Predictions of a model fitted to DFT for real and hypothetical materials (not simulated directly).

Formula, Functional, Remark, Young modulus [GPa]
amorphous As22Ge2Se64S12, ML-r2SCAN+rVV10, a learned potential made the glass, 13
"melt-quenched amorphous silicon aluminum oxynitride (Al/(Si+Al) = 0.32, N/(N+O) = 0.62)", ML-r2SCAN+rVV10, a learned potential made the glass, 195
melt-quenched amorphous Zn₀.₅₉W₀.₃In₀.₁₁O₁.₆₅₅, ML-r2SCAN+rVV10, a learned potential made the glass, 65
amorphous Ni82N18, ML-DFT (r2SCAN), a learned potential made the glass; the modulus is about 15% above a fully relaxed glass's, 120